{"compound": "BeMgSi2P4", "space_group": "I-4", "system": "P vacancy", "method": "ML-DD-RSH-CAM", "remark": "further charges may be stable", "ε(+1/0) − E_v [eV]": 1.06}
{"compound": "Os(0001) on a rutile-structured SiO2(100) substrate", "method": "ML-r2SCAN+rVV10 with HSE06 band edges", "electron Schottky barrier [eV]": 3.04}
{"compound": "HgAgCuMgK2Se4", "space_group": "P-1", "method": "ML-r2SCAN", "average electron effective mass [m₀]": 0.260}
{"compound": "Al6Si3P4Pt2S15", "space_group": "I-42d", "system": "(110) face", "method": "ML-r2SCAN+rVV10", "ionization potential [eV]": 5.67}
{"compound": "NpPaO6", "space_group": "I4/mmm", "system": "(116) face, from the bulk band edges", "method": "ML-HSE06", "ionization potential [eV]": 7.90}
{"compound": "amorphous SiO2/HfO2 with an oxide layer of 75% Ga and 25% Sr", "method": "ML-r2SCAN", "remark": "a learned potential made the glass; this method failed a lab check; the HfO2 is largely crystalline", "threshold-voltage change (ΔV_TH) [V]": -0.316}
{"compound": "a-(ZnO)0.718(Al2O3)0.16(In2O3)0.122", "method": "ML-r2SCAN+rVV10", "remark": "a learned potential made the glass", "per-atom formation energy [eV/atom]": -2.05}
{"compound": "RhErSi", "space_group": "Pnma", "system": "neutral Rh vacancy defect, in the rhodium-rich limit", "method": "ML-r2SCAN", "formation enthalpy [eV]": 2.99}
{"compound": "C14H11N3O2", "space_group": "P-1", "system": "(001) face, from the bulk band edges", "method": "ML-r2SCAN", "ionization potential [eV]": 5.40}
{"compound": "NiH10As4O16", "space_group": "P-1", "method": "ML-r2SCAN+U+rVV10", "modulus of elasticity in shear [GPa]": 20.9}
{"compound": "Tc2NaBaO6", "space_group": "Fm-3m", "system": "(331) face", "method": "ML-r2SCAN", "electron work function [eV]": 3.78}
{"compound": "Co3Y2Sb", "space_group": "Pbcn", "method": "ML-r2SCAN", "predicted band-gap energy [eV]": 0.00}